# A fitted model's guesses for real and hypothetical materials (not first-principles results)

| Crystal | Method | Remark | VBO (In0.4375Ga0.5625As relative to In0.6875Al0.3125As) [eV] |
|---|---|---|---|
| InGaAs (In content 43.75%)/InAlAs (In content 68.75%) heterostructure (substrate: Si(001)) | ML-HSE06 + spin-orbit coupling | this method failed a lab check | 0.09 |